ML-DFT (r2SCAN) gives orthorhombic AcY3V4O16 (C222, #21) (for T = 300 K) a lattice thermal conductivity at a grain size of 100 nm of 3.7 W/(m·K).